Machine-learning estimates, not calculations

Compound	Case	Method	Migration barrier [eV]
zinc-blende AlAs	diffusing Sn interstitials [+2]	estimated r2SCAN	1.57